{"compound": "NiAuZn6", "space_group": "Fmm2", "method": "ML-DFT-r2SCAN", "predicted electronic band gap Eg with SOC included [eV]": 0.0}
{"compound": "Ca2Au2GeIr", "space_group": "P-4m2", "method": "ML-DFT-HSE06", "predicted electronic band gap Eg with SOC included [eV]": 0.0}
{"compound": "Ti8Ge3BiTe4", "space_group": "R-3m", "method": "ML-DFT-r2SCAN", "predicted electronic band gap Eg with SOC included [eV]": 0.0}
{"compound": "HfHF3", "space_group": "Ima2", "method": "ML-r2SCAN+rVV10", "predicted electronic band gap Eg with SOC included [eV]": 5.9}